Estimated by a model fitted to DFT

When a complex of a P atom occupying a Ti site and W substituting for Sr in tetragonal SrTiO3 is calculated with ML-predicted HSE06, the neutral complex dissociation energy is 0.52 eV.
When a barium atom occupying a cadmium site next to potassium substituting for cadmium in zinc-blende CdTe (F-43m) is calculated with ML-predicted HSE06, the binding energy with pair and constituents neutral is -0.02 eV.
We ran ML-predicted HSE06 on Nb on Al's site next to Zr on Al's site in alpha-Al2O3 (R-3c) and found that its binding energy for Nb_Al(-1) + Zr_Al(0) → Nb_Al–Zr_Al(-1) is 1.69 eV.
We ran ML-predicted HSE06 on the nearest-neighbour pair of one Sr atom in place of a host Zr atom and Li at an interstitial site in monoclinic ZrO2 (P21/c) and found that its binding energy (positive if they attract) (Sr_Zr(0) + Li_i(+1) → Sr_Zr–Li_i(+1)) is 0.34 eV.
When O on P's site next to interstitial Li in cubic GaP is calculated with surrogate HSE06, the reaction energy gain for O_P(+1) + Li_i(+1) → O_P–Li_i(+2) is -0.19 eV.
We ran ML-estimated HSE06 on the P_Si-N_i pair in SiGe, ordered as zinc blende (the real alloy is random) and found that its equilibrium binding energy at the conduction band's bottom is 0.71 eV.
We ran estimated HSE06 on Sb on Si's site next to Zn on Si's site in c-Si and found that its pair binding energy at total charge 0 is 0.87 eV.
We ran ML-estimated HSE on a pair made of vanadium incorporated on the Si sublattice and the Cl interstitial in 4H-carborundum and found that its E_bind (energy released on pairing) for neutral pair from neutral constituents is 2.78 eV.